At the ML-r2SCAN+rVV10 level, amorphous Si0.3Zn0.27Ge0.21Sn0.22O1.73 (remark: a learned potential made the glass) shows a mass per unit volume of 4.42 g/cm^3. At the ML-r2SCAN+rVV10 level, amorphous Hf0.57La0.22Al0.21O1.78 (remark: a learned potential made the glass) shows a mass per unit volume of 7.62 g/cm^3. At the ML-r2SCAN+rVV10 level, amorphous calcium aluminum oxynitride (Al/(Ca+Al) = 0.5, N/(N+O) = 0.39) (remark: a learned potential made the glass) shows a mass per unit volume of 2.97 g/cm^3. According to ML-r2SCAN+rVV10, amorphous Si61Co39 oxide (remark: a learned potential made the glass) has a mass per unit volume of 2.98 g/cm^3. According to ML-r2SCAN+rVV10, amorphous Te0.69Se0.13Si0.12S0.06 (remark: a learned potential made the glass) has a mass per unit volume of 4.95 g/cm^3. According to ML-r2SCAN, amorphous Sc0.87Ir0.13 (remark: a learned potential made the glass) has a mass per unit volume of 4.73 g/cm^3. According to ML-r2SCAN+rVV10, amorphous B56Al23Si21 oxide (remark: a learned potential made the glass) has a mass per unit volume of 2.11 g/cm^3. According to ML-r2SCAN+rVV10, amorphous Ta0.79La0.12Y0.09O2.29 (remark: a learned potential made the glass) has a mass per unit volume of 7.38 g/cm^3.